Estimated by a model fitted to DFT

bixbyite In<sub>2</sub>O<sub>3</sub>, iron atom occupying an indium lattice site neighboring a silicon atom occupying an indium lattice site by estimated HSE06 -> pairing energy (Fe<sub>In</sub><sup>-</sup> + Si<sub>In</sub><sup>+</sup> -> (Fe<sub>In</sub>-Si<sub>In</sub>)<sup>0</sup>, positive if bound) 0.49 eV
YOF (R-3m), Mn migration by the interstitial mechanism, rhombohedral, charge 0 by ML-predicted r²SCAN -> migration barrier 1.14 eV
monoclinic HfO2 (P21/c), In on Hf's site next to interstitial N by ML-HSE06 (remark: shallow levels aren't counted) -> triple donor level (3+/2+) above E<sub>v</sub> 0.12 eV
sphalerite-type CdTe, oxygen atom occupying a tellurium lattice site neighboring beryllium at an interstitial site by ML-predicted HSE06 -> pairing energy (O<sub>Te</sub><sup>0</sup> + Be<sub>i</sub><sup>0</sup> -> (O<sub>Te</sub>-Be<sub>i</sub>)<sup>0</sup>, positive if bound) 0.62 eV
alpha-quartz GeO<sub>2</sub> (P3<sub>1</sub>21, trigonal), arsenic atom occupying a germanium lattice site neighboring a beryllium atom occupying a germanium lattice site by ML-predicted HSE06 (remark: shallow levels aren't counted) -> donor level (+/0) above E<sub>v</sub> 1.71 eV
ordered Hf<sub>0.5</sub>Zr<sub>0.5</sub>O<sub>2</sub> (Pc, monoclinic), lanthanum atom occupying a zirconium lattice site neighboring copper at an interstitial site, ordered alloy phase by ML-HSE06 (remark: shallow levels aren't counted) -> triple acceptor level (2-/3-) above E<sub>v</sub> 5.57 eV
4H-SiC, phosphorus atom occupying a silicon lattice site neighboring a titanium atom occupying a carbon lattice site by ML-estimated HSE06 -> pairing energy (Fermi energy at the conduction band edge, positive if bound) 1.5 eV
HfSiO4 (I41/amd), Ga on O's site next to P on Si's site by ML-HSE06 -> pairing energy (Fermi energy at the valence band edge, positive if bound) -1.24 eV
α-SnO (P4/nmm), vacancy of O next to interstitial vanadium (V, which isn't a vacancy) by estimated HSE06 -> pairing energy (V<sub>O</sub><sup>0</sup> + vanadium<sub>i</sub><sup>+</sup> -> (V<sub>O</sub>-vanadium<sub>i</sub>)<sup>+</sup>, positive if bound) 0.94 eV
GaSb (F-43m), Mn migration by the vacancy mechanism, zinc-blende, on Ga's site, paired with a vacancy of Ga, charge -1 by ML-r²SCAN -> migration barrier 1.52 eV
diamond cubic Si, chlorine at an interstitial site neighboring lithium at an interstitial site by estimated HSE06 -> pairing energy (neutral defects, positive if bound) 0.68 eV
β-Si3N4 (P63/m), C on N's site next to Mn on Si's site by ML-estimated HSE06 (remark: shallow levels aren't counted) -> double acceptor level (-/2-) above E<sub>v</sub> 3.29 eV
fluorite CaF<sub>2</sub>, silver atom occupying a calcium lattice site neighboring a lithium atom occupying a calcium lattice site by ML-HSE06 -> pairing energy (Fermi energy at mid-gap, positive if bound) -0.14 eV
zinc blende InP, boron atom occupying an indium lattice site neighboring a phosphorus vacancy by ML-predicted HSE06 (remark: shallow levels aren't counted) -> acceptor level (0/-) above E<sub>v</sub> 1.3 eV
rock salt TiC, diffusion of titanium-site gallium via titanium vacancies by ML-r²SCAN -> migration barrier 5.13 eV
β-Ga<sub>2</sub>O<sub>3</sub>, nitrogen hopping between interstitial positions, q = -3 by surrogate r²SCAN -> migration barrier 1.85 eV
wurtzite GaN, calcium atom occupying a gallium lattice site neighboring a germanium atom occupying a gallium lattice site by ML-predicted HSE06 -> pairing energy (Fermi energy at the valence band edge, positive if bound) 0.23 eV
LiTaO3 (R3c), S migration by the vacancy mechanism, rhombohedral, on O's site, paired with a vacancy of O, charge 0 by ML-estimated r²SCAN -> migration barrier 3.38 eV
alpha-Al<sub>2</sub>O<sub>3</sub>, arsenic atom occupying an oxygen lattice site neighboring a copper atom occupying an aluminum lattice site by ML-estimated HSE06 (remark: shallow levels aren't counted) -> double donor level (2+/+) above E<sub>v</sub> 2.28 eV
A-La<sub>2</sub>O<sub>3</sub>, gallium atom occupying a lanthanum lattice site neighboring a tantalum atom occupying a lanthanum lattice site by estimated HSE06 -> pairing energy (Ga<sub>La</sub><sup>2-</sup> + Ta<sub>La</sub><sup>2+</sup> -> (Ga<sub>La</sub>-Ta<sub>La</sub>)<sup>0</sup>, positive if bound) 0.87 eV
m-ZrO<sub>2</sub>, selenium atom occupying an oxygen lattice site neighboring an oxygen vacancy by surrogate HSE06 (remark: shallow levels aren't counted) -> donor level (+/0) above E<sub>v</sub> 4.23 eV
zinc blende GaAs (F-43m, cubic), tantalum atom occupying a gallium lattice site neighboring an arsenic vacancy by surrogate HSE06 -> pairing energy (Ta<sub>Ga</sub><sup>0</sup> + V<sub>As</sub><sup>-</sup> -> (Ta<sub>Ga</sub>-V<sub>As</sub>)<sup>-</sup>, positive if bound) 1.12 eV
sinoite (Si<sub>2</sub>N<sub>2</sub>O), sulfur atom occupying an oxygen lattice site neighboring vanadium at an interstitial site by surrogate HSE06 -> pairing energy (S<sub>O</sub><sup>0</sup> + vanadium<sub>i</sub><sup>2+</sup> -> (S<sub>O</sub>-vanadium<sub>i</sub>)<sup>2+</sup>, positive if bound) 0.62 eV
diamond-cubic Ge (Fd-3m, cubic), substitutional magnesium neighboring chromium at an interstitial site by ML-estimated HSE06 -> pairing energy (Mg<sub>Ge</sub><sup>2-</sup> + Cr<sub>i</sub><sup>+</sup> -> (Mg<sub>Ge</sub>-Cr<sub>i</sub>)<sup>-</sup>, positive if bound) 0.93 eV